# ML estimates for known or invented materials (not simulated directly)

Compound & Space group & Functional & Remark & Result \\
\hline
nitrogen in aluminum at 550 K & - & ML-r²SCAN & - & Gibbs free energy of grain boundary segregation -0.4 eV \\
KRbMgSiO4 & P-1, no. 2 & ML-r²SCAN & without LO-TO splitting & maximum zone-center phonon frequency (no LO-TO splitting) 975 cm⁻¹ \\
Hf2Nb3B6 & Cmmm & ML-r²SCAN & - & enthalpy of formation -0.9 eV atom⁻¹ \\
BaCu2O4 & C2/m, no. 12 & ML-r²SCAN+rVV10 & - & estimated electronic band gap 1.0 eV \\